Machine-learning estimates, not calculations

According to estimated r2SCAN+rVV10, CuAu(101) bonded to BiOCl(001) (remark: this method failed a lab check: a work of adhesion's change between two substrates) has an ideal work of separation of 0.43 J/m2. According to estimated r2SCAN+rVV10, R-3m Ba3Nb2O8(0001) on Fm-3m CrN(100) has an ideal work of separation of 0.52 J/m2.